1. Sr6As2PCl3 (C2/m): ML-r²SCAN+rVV10 shifted to the HSE06 gap n_∞ 2.28
2. K5TlI6 (Cccm): ML-r²SCAN shifted to the HSE06 gap + spin-orbit coupling n_∞ 1.83